## interface of β-Al1.25In0.5Ga0.25O3 with β-(AlxGa1−x)2O3 (x = 0.25) grown on β-Al0.25Ga1.75O3(010)
an ML model of a dielectric-dependent hybrid + spin-orbit coupling results
remark: this method failed a lab check
conduction band discontinuity ΔE_c (positive if higher in β-Al0.5Ga1.5O3): 0.12 eV

## β-Al0.5In0.25Ga1.25O3/β-AlIn0.5Ga0.5O3 on β-Al0.75Ga1.25O3(010)
an ML model of a dielectric-dependent hybrid + spin-orbit coupling results
remark: this method failed a lab check
conduction band discontinuity ΔE_c (positive if higher in β-AlIn0.5Ga0.5O3): -0.24 eV